Ca20Al3Cu9 [P-62m] was studied in ML-r2SCAN, where its E_f equals -0.08 eV/atom.